{"formula": "Ti4Mn31SiNi", "sg": "#123", "xc": "ML-DFT-r2SCAN", "spin polarisation of current [%]": 1}
{"formula": "PtPdFe4Y6La6", "sg": "#160", "xc": "ML-DFT-r2SCAN", "spin polarisation of current [%]": 15}
{"formula": "PuCoBaS3", "sg": "#63", "xc": "ML-DFT-r2SCAN", "spin polarisation of current [%]": 100}
{"formula": "La2Y3As12Ir8Ru30", "sg": "P-6m2", "xc": "ML-DFT-r2SCAN", "spin polarisation of current [%]": 8}
{"formula": "Ni2Fe7Y7La7Ca17", "sg": "#65", "xc": "ML-DFT-r2SCAN", "spin polarisation of current [%]": 7}
{"formula": "InNiCo2", "sg": "#225", "xc": "ML-DFT-r2SCAN", "spin polarisation of current [%]": 76}
{"formula": "SnInIr", "sg": "#131", "xc": "ML-DFT-r2SCAN", "spin polarisation of current [%]": 12}
{"formula": "FeSc2In", "sg": "#123", "xc": "ML-DFT-r2SCAN", "spin polarisation of current [%]": 45}
{"formula": "ZnRh2V", "sg": "#166", "xc": "ML-DFT-r2SCAN", "spin polarisation of current [%]": 21}
{"formula": "GeNi9Ga2", "sg": "#123", "xc": "ML-DFT-r2SCAN", "spin polarisation of current [%]": 13}
{"formula": "Ni2CoCd", "sg": "#123", "xc": "ML-DFT-r2SCAN", "spin polarisation of current [%]": 53}
{"formula": "PdCo3Fe4Ga2", "sg": "#6", "xc": "ML-DFT-r2SCAN", "spin polarisation of current [%]": 90}
{"formula": "LaYCuSi", "sg": "P4mm", "xc": "ML-DFT-r2SCAN", "spin polarisation of current [%]": 2}
{"formula": "MoIn2NbSc4C2", "sg": "#157", "xc": "ML-DFT-r2SCAN", "spin polarisation of current [%]": -6}
{"formula": "Ga2Co2Mn", "sg": "#12", "xc": "ML-DFT-r2SCAN", "spin polarisation of current [%]": 59}
{"formula": "Pt2FeNb2", "sg": "#12", "xc": "ML-DFT-r2SCAN", "spin polarisation of current [%]": 2}
{"formula": "double perovskite OsBa2LiO6", "xc": "ML-DFT-r2SCAN", "spin polarisation of current [%]": 100}
{"formula": "Fe2Co2Zn3", "sg": "Cmmm", "xc": "ML-DFT-r2SCAN", "spin polarisation of current [%]": 74}
{"formula": "CaLaCu5Si2Pd5", "sg": "C2/m", "xc": "ML-DFT-r2SCAN", "spin polarisation of current [%]": 6}
{"formula": "CrTa3S6", "sg": "P6322", "xc": "ML-DFT-r2SCAN", "spin polarisation of current [%]": 73}
{"formula": "FeMnSb2", "sg": "#38", "xc": "ML-DFT-r2SCAN", "spin polarisation of current [%]": 61}
{"formula": "AlOs6Sc4Si", "sg": "#164", "xc": "ML-DFT-r2SCAN", "spin polarisation of current [%]": 1}
{"formula": "Y6Al2Ni3Ge7", "sg": "Fmm2", "xc": "ML-DFT-r2SCAN", "spin polarisation of current [%]": 13}
{"formula": "AuPt4FeGaAl", "sg": "#47", "xc": "ML-DFT-r2SCAN", "spin polarisation of current [%]": 39}